Task: estimate the ML-r2SCAN+rVV10 with HSE06 band edges result for Fm$\bar{3}$m sodium bromide (100) on top of P$\bar{3}$m1 MgO$_{2}$H$_{2}$(0001).
Answer: valence band discontinuity ΔE$_{v}$ (positive if higher in NaBr) -0.7 eV

Q: What does ML-r2SCAN+rVV10 with HSE06 band edges give for P$\bar{1}$ HZO(001) [baddeleyite (001)] on top of P4/ncc tristrontium silicate (100)?
A: The valence band discontinuity ΔE$_{v}$ (positive if higher in HfZrO$_{4}$) is -1.6 eV.